Surrogate-model predictions

With ML-r²SCAN+rVV10, we obtain for a Pm-3m MgPd (100)/P6₃/mmc V₂GaC (10-10) stack an interface separation energy of 2.12 J/m^2.
Calculations on Fm-3m ZrB12(111) on P-3m1 HfTe2(0001) with ML-r²SCAN+rVV10 yield an interface separation energy of 0.47 J/m^2.
Calculations on a Pm-3n W (111)/Pm-3m CoGa (111) stack with ML-r²SCAN+rVV10 yield an interface separation energy of 6.46 J/m^2.
With ML-r²SCAN+rVV10, we obtain for a Pm-3m TbHg (111)/Pm-3m YAg (111) stack an interface separation energy of 2.79 J/m^2.